Learned estimates of DFT results for known or invented materials.

With ML-r2SCAN, we obtain for amorphous Fe81Mg3Si6B10 (at.%) (remark: a learned potential made the glass) a mean number of nearest neighbours of 12.3. With ML-r2SCAN, we obtain for amorphous W44Ir21Al8N27 (at.%) (remark: a learned potential made the glass) a mean number of nearest neighbours of 9.6. Calculations on amorphous Ti8C81H11 (at.%, mass density 2.909 g cm⁻³) with ML-r²SCAN+rVV10 (remark: a learned potential made the glass; the potential biases the coordination) yield a mean number of nearest neighbours of 3.8. With ML-r²SCAN+rVV10, we obtain for amorphous Ge32Sb5Te39Se24 (at.%) (remark: a learned potential made the glass) a mean number of nearest neighbours of 2.7. With ML-r²SCAN+rVV10, we obtain for amorphous Ge21Sb53Te26 (at.%) (remark: a learned potential made the glass) a mean number of nearest neighbours of 3.1. With ML-r²SCAN+rVV10, we obtain for amorphous Si77H23 at 2.260 g/cm³ (remark: a learned potential made the glass; the potential biases the coordination) a mean number of nearest neighbours of 4.0. With ML-r2SCAN, we obtain for amorphous Zr60Fe32Si8 (at.%) (remark: a learned potential made the glass) a mean number of nearest neighbours of 12.3. Calculations on amorphous Sb20Ag23Se57 with ML-r²SCAN+rVV10 (remark: a learned potential made the glass) yield a mean number of nearest neighbours of 3.7. Calculations on amorphous B38C34N22Si6 (mass density 2.803 g cm⁻³) with ML-r²SCAN+rVV10 (remark: a learned potential made the glass; the potential biases the coordination) yield a mean number of nearest neighbours of 3.5. Calculations on amorphous Fe34Co38B28 with ML-r2SCAN (remark: a learned potential made the glass) yield a mean number of nearest neighbours of 12.0. Calculations on amorphous Ni67Pd11P4N18 (at.%) with ML-r2SCAN (remark: a learned potential made the glass) yield a mean number of nearest neighbours of 10.6. Calculations on amorphous Ni47Zr45N8 (at.%) with ML-r2SCAN (remark: a learned potential made the glass) yield a mean number of nearest neighbours of 11.5.